Please note that all values here are machine-learned estimates of the indicated method's results, not actual calculations or measurements. Some random noise has been added.

Going by ML-estimated DFT-HSE06, the pairing energy (> 0 is attractive) for neutral pair from neutral constituents for Sb on B's site next to interstitial Hf in cubic BAs (F-43m) should be -0.53 eV.
The value we adopt for the ML-estimated DFT-r2SCAN relaxed interfacial work of separation of the interface between Sn(100) and Mo-terminated SrMoO3(001) containing boron at an areal density of 2.1 nm^-2 (remark: not checked against measurements) is 1.1 J m-2.
For Cr(110) on Y2SiO5(001) with magnesium at 11.1 atoms per nm² between them (remark: not checked against measurements), the ML-estimated DFT-r2SCAN interfacial work of separation (both surfaces relaxed, impurity retained by the one that binds it more strongly) is about 0.9 J m-2.
The binding energy of the complex (isolated defects minus complex) for neutral defects for a substitutional Nb dopant neighboring a substitutional Cd dopant in elemental silicon, according to ML-estimated DFT-HSE06, is 1.1 eV.
In this work, the relaxed separation energy per unit area for Cd(0001)/MoSi2(110) with 3.8e14 atoms/cm² of zirconium between film and substrate (remark: this method has passed no lab check, and failed one on pairs that react) at the ML-estimated r²SCAN+rVV10 level is about 2.0 J m-2.
